compound, space group, case, theory, remark, result
melt-quenched amorphous TiO2-SiO2-Bi2O3 (molar ratio 74.6:17.3:8.1), -, -, ML-r2SCAN, a learned potential made the glass, static dielectric constant 23.4
orthorhombic KLu2Se4Tl, #63, (041) slab, ML-r2SCAN+rVV10, -, ionization energy 4.67 eV
orthorhombic SnTi4Zn3, #51, "Ti_Sn–Sn_Ti double antisite, charge: 0", ML-r2SCAN, -, energy to exchange two nearby atoms 1.17 eV
monoclinic Cu2Ge2O15Si4Sr, #15, -, ML-HSE06, -, predicted band gap 4.53 eV
orthorhombic Cs2F3HMg, #71, -, ML-r2SCAN, -, hole mass 2.54 m_e
Ba/AlN(0001), -, -, ML-r2SCAN with HSE06 band edges, this method failed a lab check, electron barrier 1.82 eV
rhombohedral F6SnZn, #148, "tin-site vanadium, in the growth regime where the defect forms most readily", ML-r2SCAN with HSE06 band edges, further charges may be stable, formation energy with Fermi level in mid gap -0.16 eV
HfGeO4(001)/Hf2N2S(0001) stack, -, -, ML-r2SCAN+rVV10 with HSE06 band edges, -, valence offset (film less substrate) -3.00 eV
amorphous As82Sc18 oxynitride with 9% N, -, -, ML-r2SCAN, a learned potential made the glass, predicted gap with tail states 3.01 eV
SnO2(101) deposited on InGaN2(110) [wurtzite (10-10)], -, -, ML-r2SCAN+rVV10, this method failed a lab check, work of separation 1.79 J/m²
Bi2SiO5, Cmc21, Cl on O's site, ML-r2SCAN with HSE06 band edges, further charges may be stable, transition level above valence band (+1/0) 3.91 eV
monoclinic BN2VY3, #6, -, ML-r2SCAN, -, energy of formation -1.17 eV/atom
MoSbO5, Pnna, -, ML-r2SCAN+rVV10, -, hole mass 5.3 m_e
orthorhombic BiGe, #62, -, "ML-r2SCAN, quasi-harmonic to first order", -, mean linear thermal expansion at 300 K by r2SCAN 14.5 10⁻⁶/K
cubic InLaPtRh, #216, -, ML-r2SCAN, -, energy of formation -0.74 eV/atom
hexagonal K3P, #194, "(0001) slab, from the bulk band edges", ML-HSE06, -, ionization energy 2.20 eV